At the ML-r²SCAN+rVV10 level, SnRh2ZnO6 (C2/m) shows an effective mass of electrons of 0.77 m₀. At the ML-r²SCAN+U level, Co2Ti5O12 (P-1) shows an effective mass of electrons of 4.4 m₀. At the ML-r²SCAN level, Ir3V2MgSb3 (Imm2) shows an effective mass of electrons of 1.09 m₀. According to ML-HSE06 with spin-orbit coupling where it matters, over all directions, AlZnNS (P3m1) has an effective mass of electrons of 0.265 m₀. According to ML-r²SCAN+rVV10, Ag2K3CsSb2 (Pm) has an effective mass of electrons of 0.41 m₀. At the ML-r²SCAN+U level, NbCoCa2O6 (P2_1/m) shows an effective mass of electrons of 12.1 m₀. According to ML-r²SCAN+rVV10, PbSr2Te3 (Immm) has an effective mass of electrons of 0.243 m₀. According to ML-r²SCAN, Sn3VO4F3 (R3) has an effective mass of electrons of 9.1 m₀. At the ML-r²SCAN level, PbLuF7 (P21) shows an effective mass of electrons of 0.85 m₀. At the ML-r²SCAN+rVV10 level, ZrPbRb2Se4 (P2/m) shows an effective mass of electrons of 0.63 m₀. According to ML-r²SCAN+rVV10, Li2CdGe3PdBr14 (P-1) has an effective mass of electrons of 5.4 m₀. According to ML-r²SCAN, M'-type TaTbO4 has an effective mass of electrons of 1.81 m₀. At the ML-r²SCAN level, ZrScKS4 (Pm) shows an effective mass of electrons of 0.88 m₀. According to ML-r²SCAN+rVV10, ErSeI (Pmmn) has an effective mass of electrons of 0.79 m₀. According to ML-r²SCAN+U, NpCrSr2O6 (P-1) has an effective mass of electrons of 4.7 m₀. According to ML-r²SCAN+rVV10, C2H6AlF4O5 (Fdd2) has an effective mass of electrons of 15.4 m₀.